Surrogate-model predictions

cobalt (0001) (P63/mmc) on copper diselenide (010) (Pnnm) was studied in ML-predicted r²SCAN+rVV10, where its W_sep equals 2.2 J m-2.

Within ML-predicted r²SCAN+rVV10, ZrRu (110) (Pm-3m) on LaZn5 (11-21) (P6/mmm) is found to have a W_sep of 3 J m-2.

Within ML-predicted r²SCAN+rVV10, P4/mmm Sr2Nb5O9(001) on I4/mmm Pt2Si(101) is found to have a W_sep of 1.7 J m-2.

molybdenum monoboride (001) (I41/amd) on tungsten (100) (Pm-3n) was studied in ML-predicted r²SCAN+rVV10, where its W_sep equals 6.2 J m-2.

BaAgP (0001) (P63/mmc) on praseodymium oxytelluride (101) (I4/mmm) was studied in ML-predicted r²SCAN+rVV10, where its W_sep equals 0.9 J m-2.

potassium tetrachloroplatinate (001) (P4/mmm) on lead telluride (100) (Fm-3m) was studied in ML-predicted r²SCAN+rVV10, where its W_sep equals 0.2 J m-2.

I-42m Ag2ZnSnS4(001) on Pnnm InS(100) was studied in ML-predicted r²SCAN+rVV10, where its W_sep equals 0.3 J m-2.

Within ML-predicted r²SCAN+rVV10, PdGa (111) (P213) on molybdenum ditelluride (0001) (P63/mmc) (remark: this method failed a lab check: work of separation) is found to have a W_sep of 1.1 J m-2.

scandium (0001) on TiAl-terminated antiperovskite-structured Ti3AlN (111) was studied in ML-predicted r²SCAN+rVV10 (remark: this method has passed no lab check, and failed one on pairs that react), where its W_sep equals 3.4 J m-2.

Within ML-predicted r²SCAN+rVV10, Cmc21 MoP2(111) on Pm-3m LaCd(110) is found to have a W_sep of 2.5 J m-2.

Within ML-predicted r²SCAN+rVV10, tantalum diantimonide (001) (C2/m) on indium tantalate (110) (P2/c) (remark: this method failed a lab check: work of separation) is found to have a W_sep of 2.3 J m-2.

Within ML-predicted r²SCAN+rVV10, palladium monotelluride (10-11) (P63/mmc) on dicobalt boride (211) (I4/mcm) is found to have a W_sep of 2.6 J m-2.

Zr3AlN (001) (Cmcm) on potassium zinc fluoride (100) (Pm-3m) was studied in ML-predicted r²SCAN+rVV10 (remark: this method failed a lab check: work of separation), where its W_sep equals 1.9 J m-2.

titanium diantimonide (101) (I4/mcm) on calcium oxide (100) (Fm-3m) was studied in ML-predicted r²SCAN+rVV10 (remark: this method failed a lab check: work of separation), where its W_sep equals 0.8 J m-2.

Within ML-predicted r²SCAN+rVV10, copper (001) on tantalum nitride (11−20) (ε-TaN type) (remark: this method has passed no lab check, and failed one on pairs that react) is found to have a W_sep of 2.1 J m-2.

Within ML-predicted r²SCAN+rVV10, zinc aluminate (100) (Fd-3m) on sodium bromide (100) (Fm-3m) is found to have a W_sep of 0.9 J m-2.

SrAg5 (10-10) (P6/mmm) on tin (110) (I41/amd) was studied in ML-predicted r²SCAN+rVV10, where its W_sep equals 1.6 J m-2.

Within ML-predicted r²SCAN+rVV10, cadmium tin arsenide (110) (I-42d) on sodium bromide (100) (Fm-3m) is found to have a W_sep of 0.3 J m-2.

Within ML-predicted r²SCAN+rVV10, vanadium (110) (Im-3m) on dimolybdenum nitride (001) (I41/amd) is found to have a W_sep of 5 J m-2.

Within ML-predicted r²SCAN+rVV10, actinium dihydride (111) (Fm-3m) on RbNdO2 (0001) (R-3m) (remark: this method failed a lab check: work of separation) is found to have a W_sep of 0.2 J m-2.

Within ML-predicted r²SCAN+rVV10, potassium (110) on scheelite-structured calcium molybdate (001) (remark: this method failed a lab check: a work of adhesion's change between two substrates) is found to have a W_sep of 0.6 J m-2.

calcium pyrovanadate (101) (P-1) on AgScO2 (01-12) (R-3m) was studied in ML-predicted r²SCAN+rVV10, where its W_sep equals 0.7 J m-2.

xenon (110) (Fm-3m) on silver indium selenide (101) (I-42d) was studied in ML-predicted r²SCAN+rVV10, where its W_sep equals 0.2 J m-2.

beryllium telluride (100) (F-43m) on lithium orthoniobate (100) (I-43m) was studied in ML-predicted r²SCAN+rVV10, where its W_sep equals 1.1 J m-2.

cobalt (100) (Fm-3m) on FeAl6 (111) (Cmcm) was studied in ML-predicted r²SCAN+rVV10, where its W_sep equals 4 J m-2.

aluminum diboride (0001) (P6/mmm) on gallium antimonide (111)A (F-43m) was studied in ML-predicted r²SCAN+rVV10 (remark: this method failed a lab check: work of separation), where its W_sep equals 1 J m-2.

Within ML-predicted r²SCAN+rVV10, molybdenum dioxide (100) (P21/c) on ScPt3 (111) (Pm-3m) is found to have a W_sep of 2.5 J m-2.

Within ML-predicted r²SCAN+rVV10, niobium gallium carbide (0001) (P63/mmc) on tungsten (111) (Im-3m) is found to have a W_sep of 5 J m-2.

Within ML-predicted r²SCAN+rVV10, hafnium dihydride (112) (I4/mmm) on beryllium (10-10) (P63/mmc) is found to have a W_sep of 2.7 J m-2.

Within ML-predicted r²SCAN+rVV10, tungsten (110) on FeB-structured hafnium monosilicide (111) (remark: this method has passed no lab check, and failed one on pairs that react) is found to have a W_sep of 4.4 J m-2.

Within ML-predicted r²SCAN+rVV10, NbBO4 (100) (I41/amd) on lithium oxide (111) (Fm-3m) is found to have a W_sep of 1.3 J m-2.

Within ML-predicted r²SCAN+rVV10, P-62m Pd2Si(10-10) on Pm-3m TmMg(100) is found to have a W_sep of 3.5 J m-2.